A fitted model's guesses for possibly hypothetical materials (not first-principles results)

[ML-r²SCAN] crystalline NiW on amorphous Al2O3 with 2 O/nm² between them (remark: a learned potential made the glass): W_sep (unrelaxed) = 2.30 J/m^2
[ML-r²SCAN] amorphous ZrO₂ with a CaPd overlayer (remark: a learned potential made the glass): W_sep (unrelaxed) = 2.53 J/m^2